Predictions of a model fitted to DFT for materials that may not exist (not calculations).

crystal & symmetry & case & method & surface energy σ [J/m^2] \\
\hline
MgAuPd$_{2}$(010) surface & Pm & - & ML-r2SCAN & 1.4 \\
Ca2SnO4 & P-62m & (10-11) surface & ML-r2SCAN & 1.2 \\
ordered Ga$_{0.75}$Al$_{0.25}$N(51$\bar{2}$) surface & Cm & - & ML-r2SCAN & 2.1 \\
BaMg$_{2}$O$_{3}$(100) surface & C2/m & - & ML-r2SCAN+rVV10 & 0.6 \\
KAlSb$_{4}$(101) surface & Pnma & - & ML-r2SCAN & 0.4 \\
Si$_{2}$C$_{3}$H$_{6}$(11$\bar{2}$0) surface & R$\bar{3}$c & - & ML-r2SCAN & 0.4 \\
LiBiO$_{2}$(110) surface & Fdd2 & - & ML-r2SCAN+rVV10 & 0.5 \\
Nd$_{2}$TiO$_{5}$(203) surface & Pnma & - & ML-r2SCAN & 1.0 \\